# A fitted model's guesses for materials that may not exist

bcc Mo, Ta as a dilute alloying solute by ML-DFT (r2SCAN) → ΔH_sol (elemental solute reference) -0.67 eV
alpha-Cr, Fe as a dilute alloying solute by ML-DFT (r2SCAN) → ΔH_sol (elemental solute reference) 0.59 eV
Hf in P6_3/mmc, Sm as a dilute alloying solute by ML-DFT (r2SCAN) → ΔH_sol (elemental solute reference) 0.80 eV
Cu in P6_3/mmc, Pd as a dilute alloying solute by ML-DFT (r2SCAN) → ΔH_sol (elemental solute reference) -0.35 eV
Zr in P6/mmm, Se as a dilute alloying solute by ML-DFT (r2SCAN) → ΔH_sol (elemental solute reference) -1.29 eV
Pd in P6_3/mmc, Sc as a dilute alloying solute by ML-DFT (r2SCAN) → ΔH_sol (elemental solute reference) -3.66 eV
bcc Nb, Au as a dilute alloying solute by ML-DFT (r2SCAN) → ΔH_sol (elemental solute reference) -0.66 eV
bcc Rh, Sn as a dilute alloying solute by ML-DFT (r2SCAN) → ΔH_sol (elemental solute reference) -0.79 eV